Estimates, from a fitted model

Table. ML-estimated band gap [eV].
B3 Ir3 O19 Sm1 Sr7: 1.23
Eu$_2$CoBSb$_2$O$_{11}$: 2.86
Sr$_2$ScPO$_6$: 4.91
CuC$_{0.952}$S$_{0.952}$N$_{0.9}$Br$_{0.1}$: 3.75
KInTe$_3$S$_8$: 1.88
Sn$_3$Sb$_2$O$_6$: 1.97
GaAs$_{0.04}$Sb$_{0.96}$ (No. 216): 0.65
Bi$_4$Si$_{2.95}$C$_{0.05}$O$_{12}$: 4.40
Na$_3$In$_{0.2}$Ga$_{0.8}$As$_2$: 1.16
CTe$_2$NF$_{1.5}$H$_{3.5}$: 2.45
Lu$_{0.9}$Eu$_{0.1}$PO$_4$: 8.04
Ca5Ge2Sb6: 0.55
GdIn$_3$S$_{5.8}$Se$_{0.2}$: 1.29
K$_{0.8}$Ni$_{0.04}$Fe$_{1.56}$Se$_2$: 0.56
Na$_2$Te$_2$O$_7$: 3.43
Cs$_2$SnBr$_{5.4}$Cl$_{0.6}$: 2.98
Tl$_2$AgTeI$_7$: 1.54
Ba3NdScS6: 2.50
YSrCuS$_3$: 2.55
Na$_4$GeSe$_4$: 2.47
Al$_{0.8}$Ga$_{0.2}$AgO$_2$: 3.01
Cs$_{0.49}$Ag$_{0.51}$GaS$_2$: 2.82
MnS$_4$Sr$_2$: 1.25
Cu$_2$SnPbS$_4$: 1.36
YBS$_3$: 2.90
La$_4$Fe(AsS$_5$)$_2$: 1.33
Ca$_3$In$_2$P$_4$: 1.48
BaSnAgAuO$_4$ (No. 5): 2.14
Na2Al4S7: 3.92
CsMgF$_3$ (caesium magnesium fluoride): 10.45
Nd$_{1.9}$Ca$_{0.1}$O$_3$: 5.12
Ti$_{0.92}$Zr$_{0.08}$TlO$_2$: 2.12